Task: estimate the ML-r²SCAN with HSE06's shift result for amorphous Ta88Nb12 oxide (remark: a learned potential made the glass; this method failed a lab check).
Answer: predicted Tauc optical gap 4.51 eV

Task: estimate the ML-r²SCAN with HSE06's shift result for melt-quenched amorphous Ga0.52Te0.48 (remark: a learned potential made the glass; this method failed a lab check).
Answer: predicted Tauc optical gap 1.01 eV

Q: What does ML-r²SCAN with HSE06's shift give for melt-quenched amorphous Al0.78Mg0.14K0.08Ox (remark: a learned potential made the glass; this method failed a lab check)?
A: The predicted Tauc optical gap is 5.19 eV.

Q: What does ML-r²SCAN with HSE06's shift give for amorphous Cu72Y28 oxynitride with 5% N (remark: a learned potential made the glass; this method failed a lab check)?
A: The predicted Tauc optical gap is 3.37 eV.

Task: estimate the ML-r²SCAN with HSE06's shift result for amorphous Ge47Si14S31Te8 (remark: a learned potential made the glass; this method failed a lab check).
Answer: predicted Tauc optical gap 0.75 eV

Q: What does ML-r²SCAN with HSE06's shift give for melt-quenched amorphous Se0.42Te0.35Sb0.12Ge0.11 (remark: a learned potential made the glass; this method failed a lab check)?
A: The predicted Tauc optical gap is 0.97 eV.

Task: estimate the ML-r²SCAN with HSE06's shift result for melt-quenched amorphous S0.5Ge0.32Sn0.18 (remark: a learned potential made the glass; this method failed a lab check).
Answer: predicted Tauc optical gap 1.05 eV

Q: What does ML-r²SCAN with HSE06's shift give for melt-quenched amorphous Zr0.55Hf0.42La0.03Ox (remark: a learned potential made the glass; this method failed a lab check)?
A: The predicted Tauc optical gap is 5.18 eV.

Q: What does ML-r²SCAN with HSE06's shift give for amorphous Si36Er35Hf21Ti8 oxide (remark: a learned potential made the glass; this method failed a lab check)?
A: The predicted Tauc optical gap is 4.53 eV.

Q: What does ML-r²SCAN with HSE06's shift give for melt-quenched amorphous Ge0.4Se0.33As0.17Zr0.1 (remark: a learned potential made the glass; this method failed a lab check)?
A: The predicted Tauc optical gap is 0.86 eV.

Task: estimate the ML-r²SCAN with HSE06's shift result for melt-quenched amorphous zirconium hafnium oxynitride (Zr0.78Hf0.22O0.938N0.708) (remark: a learned potential made the glass; this method failed a lab check).
Answer: predicted Tauc optical gap 3.12 eV

Q: What does ML-r²SCAN with HSE06's shift give for melt-quenched amorphous Hf0.47Al0.42Ta0.11Ox (remark: a learned potential made the glass; this method failed a lab check)?
A: The predicted Tauc optical gap is 5.17 eV.

Task: estimate the ML-r²SCAN with HSE06's shift result for a-Zr0.88La0.12OxNy (N/(N+O) = 0.5) (remark: a learned potential made the glass; this method failed a lab check).
Answer: predicted Tauc optical gap 2.98 eV

Q: What does ML-r²SCAN with HSE06's shift give for amorphous B85Si15 oxide (remark: a learned potential made the glass; this method failed a lab check)?
A: The predicted Tauc optical gap is 8.05 eV.

Q: What does ML-r²SCAN with HSE06's shift give for melt-quenched amorphous Te0.44Ge0.22Ga0.2Sb0.14 (remark: a learned potential made the glass; this method failed a lab check)?
A: The predicted Tauc optical gap is 0.58 eV.

Q: What does ML-r²SCAN with HSE06's shift give for amorphous Sb23La41Se36 (remark: a learned potential made the glass; this method failed a lab check)?
A: The predicted Tauc optical gap is 1.73 eV.